| Crystal | Method | Remark | Work of separation [J/m²] |
|---|---|---|---|
| Al(111) in contact with ZrO₂(110) (polar orthorhombic hafnia type) | ML-r2SCAN+rVV10 | this method failed a lab check | 1.45 |
| Ni(001) in contact with scheelite-structured HfGeO₄(001) | ML-r2SCAN+rVV10 | this method failed a lab check | 1.59 |
| TiAl(101) on LaPO4(010) (monazite structure) | ML-r2SCAN+rVV10 | this method failed a lab check | 0.81 |
| Ca(111) in contact with shcherbinaite-structured V₂O₅(001) | ML-r2SCAN+rVV10 | this method failed a lab check | 3.96 |
| W(110) in contact with rutile-structured ZnF₂(110) | ML-r2SCAN+rVV10 | this method failed a lab check | 1.07 |
| Cu(001) in contact with TiSi₂(111) (C49 type) | ML-r2SCAN+rVV10 | this method failed a lab check | 2.85 |
| CoAl(110) in contact with thortveitite-structured Sc₂Si₂O₇(111) | ML-r2SCAN+rVV10 | this method failed a lab check | 1.00 |
| Ni(001) on Ti-ended Ti2AlC(0001) (211 MAX structure) | ML-r2SCAN+rVV10 | this method failed a lab check | 5.63 |
| Ta(110) in contact with scheelite-structured LiYF₄(112) | ML-r2SCAN+rVV10 | this method failed a lab check | 0.77 |
| Pd(111) in contact with ilmenite-structured ZnTiO₃(0001) | ML-r2SCAN+rVV10 | this method failed a lab check | 1.25 |
| NiAl(110) in contact with Al₂O₃(0001) (corundum type) | ML-r2SCAN+rVV10 | this method failed a lab check | 1.28 |
| Pd(111) in contact with CuAl2-structured Ta₂B(101) | ML-r2SCAN+rVV10 | this method failed a lab check | 5.00 |